Estimates only: a machine-learned model predicted what each named method would give, and no value below is a calculation or measurement. Some random noise has been added.

For the pairing energy (positive if bound) for neutral pair from neutral constituents for the H(As)-Mn(i) associate in GaAs, the ML-predicted HSE06 value is 2.22 eV.
The entry for a complex of the Ge vacancy and a Mo-on-Ge substitution (V_Ge–Mo_Ge) in tetragonal germanium dioxide records the ML-predicted HSE06 binding energy (positive if they attract) (between neutral defects) as 3.53 eV.
Checked the ML-predicted HSE06 complex binding energy (neutral pair from neutral constituents, positive if bound) for Zn on W's site next to interstitial Cr in 2H-WSe2 (P63/mmc) and got 3.6 eV.
ML-predicted HSE06 puts the binding energy of the complex for neutral defects (positive = bound) for an Ag-for-In substitution paired with a Br-for-As substitution in CuAu-I ordered In<sub>0.5</sub>Ga<sub>0.5</sub>As (P-4m2, compositionally ordered alloy) at 1.3 eV.
Next is interstitial Al next to interstitial Zn in zinc-blende GaAs (F-43m), where ML-predicted HSE06 puts the pair binding energy for neutral pair from neutral constituents (> 0 is attractive) at 0.6 eV.
Our ML-predicted HSE06 estimate of the association energy (energy released on pairing, with all species neutral) for a single copper adatom with an adsorbed molybdenum atom as its nearest neighbour in 1L MoS2 is 0.7 eV.
ML-predicted HSE06 puts the Eb (> 0 is attractive) for neutral pair from neutral constituents for S on Se's site next to interstitial Cu in zinc-blende ZnSe (F-43m) at 0.7 eV.
If ML-predicted HSE06 is used for the Al_i-Mg_Ga complex in zincblende gallium arsenide (F-43m, No. 216), the resulting binding energy (positive if they attract) (between neutral defects) is about 2.7 eV.
